Task: estimate the ML-r2SCAN+rVV10 result for Tc7Zr2N6 in P-31m.
Answer: formation enthalpy -0.68 eV/atom

Q: What does ML-r2SCAN give for CaPd6Au5 in Immm?
A: The bare plasma frequency ωpl is 4.56 eV.

Task: estimate the ML-r2SCAN and HSE06 result for Mg5Al6O14 in C2/m.
Answer: electronic part of the relative permittivity (εel) 2.86

Q: What does ML-r2SCAN give for InGaP2(110) with a ZrMo2 overlayer?
A: The interfacial energy γ is -0.25 J/m^2.

Task: estimate the ML-r2SCAN result for La2SiIr3Ge4 in P-4m2.
Answer: formation enthalpy -0.80 eV/atom

Task: estimate the ML-r2SCAN+rVV10 with HSE06 band edges result for the iridium(111)–zircon-type hafnium silicate (101) interface.
Answer: Schottky barrier to the conduction band 4.51 eV

Task: estimate the ML-r2SCAN result for Mo2S3 on ZnO(10-10).
Answer: interfacial energy γ 1.04 J/m^2

Q: What does ML-r2SCAN give for Ru2InSn in Fm-3m?
A: The bulk modulus is 193 GPa.